# Learned estimates of DFT results (not first-principles results)

With ML-r²SCAN, we obtain for LiLa3GeS7 [P63] an optical dielectric constant calculated with r2SCAN of 6.3.
With ML-r²SCAN and r²SCAN+rVV10, we obtain for PdGe4O4 [F-43m] an ion-clamped dielectric constant of 5.5.
Calculations on CrCe6Si2S14 [P1] with ML-r²SCAN and PBEsol+U yield an ion-clamped dielectric constant of 7.7.
Calculations on Ca8Br3O2F9 [P2_12_12_1] with ML-HSE yield an ion-clamped dielectric constant of 2.6.